Surrogate-model predictions

rhombohedral perovskite LAO, defect pair of a carbon interstitial defect and a germanium-for-aluminum substitution by surrogate hybrid DFT (HSE06) (remark: shallow levels aren't counted) → transition level above valence band (+5/+2) 2.11 eV